Estimated by a model fitted to DFT

ML-r2SCAN+rVV10 gives an Os(101̄1)/V₂AlC(0001) stack a work of separation of 6.5 J/m².
ML-r2SCAN+rVV10 predicts that a FeNi₃(110)/PbS(100) stack (remark: this method failed a lab check: work of separation) has a work of separation of 2.1 J/m².
ML-r2SCAN+rVV10 predicts that Fm-3m Ni(100) on I-42d CdSnAs2(110) (remark: this method failed a lab check: work of separation) has a work of separation of 2.5 J/m².
ML-r2SCAN+rVV10 gives a CuTe(001)/Zr₅Si₃(101̄0) stack a work of separation of 2.1 J/m².
ML-r2SCAN+rVV10 predicts that TiAl(101) on a rock salt-structured VN(110) substrate (remark: this method has passed no lab check, and failed one on pairs that react) has a work of separation of 3.8 J/m².
ML-r2SCAN+rVV10 predicts that a ZrN(100)/Ni(100) stack has a work of separation of 3 J/m².
ML-r2SCAN+rVV10 predicts that Pnma Ru4Si3(001) on Fd-3m HfW2(100) has a work of separation of 5.3 J/m².
ML-r2SCAN+rVV10 predicts that P-31m Ta2N(0001) on P63mc CdBr2(0001) [4H polytype] (remark: this method failed a lab check: work of separation) has a work of separation of 0.9 J/m².